Machine-learning estimates, not calculations

According to ML-predicted r2SCAN+rVV10, a film of MgV<sub>2</sub>O<sub>6</sub> (001) [C2/m] on SrZn<sub>2</sub>P<sub>2</sub> (10-11) [P-3m1] has an ideal work of separation of 0.62 J/m2.

At the ML-predicted r2SCAN+rVV10 level, P-31m Ta2N(0001) on P6222 NbSi2(0001) shows an ideal work of separation of 5.1 J/m2.

At the ML-predicted r2SCAN+rVV10 level, a film of HgCdO<sub>2</sub> (100) [C2/m] on Cu<sub>2</sub>CdSnTe<sub>4</sub> (101) [I-42m] shows an ideal work of separation of 0.68 J/m2.

At the ML-predicted r2SCAN+rVV10 level, I4/mcm Ta2Si(112) on P4/nmm ZrS(001) shows an ideal work of separation of 1.92 J/m2.

At the ML-predicted r2SCAN+rVV10 level, a film of Ag<sub>2</sub>F (01-11) [P-3m1] on ZnSnSb<sub>2</sub> (110) [I-42d] (remark: this method failed a lab check: work of separation) shows an ideal work of separation of 1.18 J/m2.

According to ML-predicted r2SCAN+rVV10, a film of MgTe (11-20) [P6<sub>3</sub>mc] on Rb<sub>2</sub>S<sub>3</sub> (010) [Cmc2<sub>1</sub>] has an ideal work of separation of 0.46 J/m2.

According to ML-predicted r2SCAN+rVV10, a film of K<sub>2</sub>PdCl<sub>4</sub> (111) [P4/mmm] on Rb<sub>2</sub>HgO<sub>2</sub> (001) [I4/mmm] has an ideal work of separation of 0.16 J/m2.

According to ML-predicted r2SCAN+rVV10, Fm-3m HoTe(100) on Pnma PtSi(100) has an ideal work of separation of 1.85 J/m2.

At the ML-predicted r2SCAN+rVV10 level, a film of CrB<sub>4</sub> (101) [Pnnm] on ZrPtGe (100) [Pnma] shows an ideal work of separation of 4.23 J/m2.

According to ML-predicted r2SCAN+rVV10, P6/mmm LaCu2(10-11) on Pm-3m PdCu3(111) has an ideal work of separation of 2.87 J/m2.

According to ML-predicted r2SCAN+rVV10, a film of YSi<sub>2</sub> (10-10) [P6/mmm] on Hf (0001) [P6<sub>3</sub>/mmc] has an ideal work of separation of 3.71 J/m2.

At the ML-predicted r2SCAN+rVV10 level, a film of InP (111)A [F-43m] on BaSe<sub>3</sub> (100) [P-42<sub>1</sub>m] shows an ideal work of separation of 1.1 J/m2.

At the ML-predicted r2SCAN+rVV10 level, a film of Ac (110) [Fm-3m] on CoGe<sub>2</sub> (111) [Cmce] shows an ideal work of separation of 2.68 J/m2.

According to ML-predicted r2SCAN+rVV10, a film of LuPd (110) [Pm-3m] on Ti<sub>2</sub>GaN (10-11) [P6<sub>3</sub>/mmc] has an ideal work of separation of 2.37 J/m2.

According to ML-predicted r2SCAN+rVV10, a film of VNi<sub>3</sub> (101) [I4/mmm] on TaIrTe<sub>4</sub> (001) [Pmn2<sub>1</sub>] has an ideal work of separation of 1.97 J/m2.

According to ML-predicted r2SCAN+rVV10, a film of TiSe (10-10) [P6<sub>3</sub>/mmc] on CuI (10-10) [P6<sub>3</sub>mc] (remark: this method failed a lab check: work of separation) has an ideal work of separation of 0.51 J/m2.

According to ML-predicted r2SCAN+rVV10, Pm-3m ScRh3(100) on Fm-3m SrO(100) (remark: this method failed a lab check: work of separation) has an ideal work of separation of 1.25 J/m2.

According to ML-predicted r2SCAN+rVV10, P-6m2 NbN(10-10) on Pm-3m ThRh3(111) has an ideal work of separation of 2.89 J/m2.

At the ML-predicted r2SCAN+rVV10 level, a film of TbZn (110) [Pm-3m] on VN (100) [Fm-3m] shows an ideal work of separation of 2.43 J/m2.

At the ML-predicted r2SCAN+rVV10 level, W(110) on SnO2(110) (rutile structure) (remark: this method failed a lab check: a work of adhesion's change between two substrates) shows an ideal work of separation of 2.48 J/m2.

According to ML-predicted r2SCAN+rVV10, a film of Nb<sub>5</sub>Te<sub>4</sub> (110) [I4/m] on SrIn<sub>2</sub>P<sub>2</sub> (0001) [P6<sub>3</sub>/mmc] (remark: this method failed a lab check: work of separation) has an ideal work of separation of 1.02 J/m2.

At the ML-predicted r2SCAN+rVV10 level, a film of Ti<sub>8</sub>C<sub>5</sub> (0001) [R-3m] on LaB<sub>6</sub> (111) [Pm-3m] shows an ideal work of separation of 3.96 J/m2.

According to ML-predicted r2SCAN+rVV10, P6/mmm HfB2(0001) on Fm-3m Al(111) has an ideal work of separation of 3.59 J/m2.

According to ML-predicted r2SCAN+rVV10, a film of PrHg (111) [Pm-3m] on CuBSe<sub>2</sub> (103) [I-42d] (remark: this method failed a lab check: work of separation) has an ideal work of separation of 2.04 J/m2.